Calculated results with some random noise added

crystal & case & theory & E$_{b}$ ((V$_{O}$–V$_{O}$)$^{••}$ from V$_{O}^{×}$ + V$_{O}^{••}$, positive = bound) [eV] \\
\hline
theta-Al$_{2}$O$_{3}$ & V$_{O}$–V$_{O}$ center & approximate HSE & 0.06 \\